Machine-learning estimates, not calculations

Calculations on B20 PdGa(100) on top of trigonal Ge₂As₂Te₅(0001) with ML-predicted r²SCAN+rVV10 (remark: this method failed a lab check: work of separation) yield a work per unit area to separate the interface into two free surfaces of 0.9 J m-2.
With ML-predicted r²SCAN+rVV10, we obtain for cubic LaZn(110) on top of tetragonal Mo₃B₂(201) a work per unit area to separate the interface into two free surfaces of 3.04 J m-2.
Calculations on cubic GaP(110) on top of orthorhombic HfGeTe₄(010) with ML-predicted r²SCAN+rVV10 yield a work per unit area to separate the interface into two free surfaces of 0.35 J m-2.
With ML-predicted r²SCAN+rVV10, we obtain for monoclinic TaSe₃(101̄) on top of cubic Ti₂C(111) a work per unit area to separate the interface into two free surfaces of 2.99 J m-2.
With ML-predicted r²SCAN+rVV10, we obtain for antiperovskite Ti₃AlC(100) on top of monoclinic TiO(201̄) a work per unit area to separate the interface into two free surfaces of 4.32 J m-2.
Calculations on Cmcm HfGe2(001) on I-42d AgAlTe2(110) with ML-predicted r²SCAN+rVV10 (remark: this method failed a lab check: work of separation) yield a work per unit area to separate the interface into two free surfaces of 0.83 J m-2.
With ML-predicted r²SCAN+rVV10, we obtain for rock-salt TbAs(100) on top of cubic Ni₃Ge(100) a work per unit area to separate the interface into two free surfaces of 2.93 J m-2.
Calculations on Fd-3m HfMo2(110) on P4/mmm MnAl(201) with ML-predicted r²SCAN+rVV10 yield a work per unit area to separate the interface into two free surfaces of 4.38 J m-2.